Q: What does ML-r2SCAN+rVV10 with HSE06 band edges give for the ruthenium aluminide (100)/arsenic pentoxide (100) contact (remark: this method failed a lab check)?
A: The n-type SBH is 0.04 eV.

Q: What does ML-r2SCAN+rVV10 with HSE06 band edges give for the Zr9S2 (101)/lanthanum oxytelluride (102) contact (remark: this method failed a lab check)?
A: The n-type SBH is 0.75 eV.

Q: What does ML-r2SCAN+rVV10 with HSE06 band edges give for the zirconium monosilicide (001)/magnesium oxide (100) contact (remark: this method failed a lab check)?
A: The n-type SBH is 2.67 eV.

Task: estimate the ML-r2SCAN+rVV10 with HSE06 band edges result for the dysprosium (0001)/arsenic telluride (001) contact (remark: this method failed a lab check; 4f levels left out).
Answer: n-type SBH 0.11 eV

Task: estimate the ML-r2SCAN+rVV10 with HSE06 band edges result for the zirconium nitride (100)/barium triselenide (100) contact (remark: this method failed a lab check).
Answer: n-type SBH 0.78 eV

Task: estimate the ML-r2SCAN+rVV10 with HSE06 band edges result for the Ti9Se2 (010)/Bi2Te2Se (0001) contact, fit 2 (remark: this method failed a lab check).
Answer: n-type SBH -0.73 eV

Task: estimate the ML-r2SCAN+rVV10 with HSE06 band edges result for the LaZn (110)/zinc selenide (100) contact (remark: this method failed a lab check).
Answer: n-type SBH 0.76 eV

Q: What does ML-r2SCAN+rVV10 with HSE06 band edges give for the Ni3Sn4 (100)/dysprosium oxide (110) contact (remark: this method failed a lab check; 4f levels left out)?
A: The n-type SBH is 1.97 eV.